Surrogate-model predictions

formula & functional & work of separation [J m⁻²] \\
\hline
Ir$_{2}$P (110) [Fm$\bar{3}$m]/Pt (110) [Fm$\bar{3}$m] & ML-estimated r2SCAN+rVV10 & 4.4 \\
BaPd (010) [Cmcm]/Co$_{2}$B (110) [I4/mcm] & ML-estimated r2SCAN+rVV10 & 2.1 \\
NiB (110) [Cmcm]/Ni$_{3}$Sn$_{4}$ (20$\bar{1}$) [C2/m] & ML-estimated r2SCAN+rVV10 & 2.6 \\
Co$_{2}$MnSi (111) [Fm$\bar{3}$m]/TiSe$_{2}$ (0001) [P$\bar{3}$m1] & ML-estimated r2SCAN+rVV10 & 1.8 \\